# Approximate values from a learned model for possibly hypothetical materials

* Nb2NiRuSn2 [I-42d], Ru vacancy, in the growth that favours it most: ML-r2SCAN with HSE06 band edges (remark: further charges may be stable) formation energy with Fermi level in mid gap 1.52 eV
* a-SiO2–B2O3–CaO–Al2O3 (74.6 mol% SiO2, 7.3 mol% B2O3, 12.4 mol% CaO, 5.6 mol% Al2O3): ML-r2SCAN+rVV10 (remark: a learned potential made the glass) density 2.34 g/cm³
* Zn2Ag3SnO7 [No. 14]: ML-r²SCAN mean electron mass 2.9 electron masses
* In0.0625Ga0.9375As0.5P0.5/SiGe (Ge content 65.625%) heterostructure grown on Si0.25Ge0.75(001): ML-HSE06 with spin–orbit coupling (remark: this method failed a lab check) electron barrier from the first layer into the second -0.25 eV
* BeHf in contact with a-ZrO2, interfacial oxygen 4.5 nm⁻²: ML-r²SCAN (remark: a learned potential made the glass; this method failed a lab check) effective work function 3.57 eV
* a-SiO2–Ta2O5 (86.4 mol% SiO2, 13.6 mol% Ta2O5): an ML model of a learned potential density 3.36 g/cm³
* Bi3Pd in contact with a-ZrO2: ML-r²SCAN (remark: a learned potential made the glass) unrelaxed work of separation 0.14 J/m²
* Cr2ZrO8 [No. 31]: ML-r²SCAN hole mass 6.1 m_e
* Ba2SrRe3Ir3B6 [No. 22]: ML-r²SCAN predicted band gap 0.00 eV
* KBiO3 [I4/mcm]: ML-r²SCAN predicted band gap 0.30 eV
* F-43m GaN(110) on F-43m TiCoSb(110): ML-r2SCAN+rVV10 with HSE06 band edges valence offset (film less substrate) -1.52 eV
* Ca2Cu2SbAs [No. 187]: ML-GW (G0W0 from HSE06) predicted band gap 0.48 eV
* Hg2MoF5 [No. 12]: ML-r2SCAN+U bulk modulus 26.1 GPa
* 1L-MoSSe (S side down) in contact with ZrSiS: ML-r2SCAN+rVV10 with HSE06 band edges (remark: this method failed a lab check) electron barrier 0.55 eV
* a-SrO–TeO2 (55 mol% SrO, 45 mol% TeO2): ML-r²SCAN (remark: a learned potential made the glass) formation energy -2.25 eV/atom
* a-Hf0.56Al0.27Si0.17O0.75N0.75: ML-r2SCAN+rVV10 (remark: a learned potential made the glass) Young's modulus 166 GPa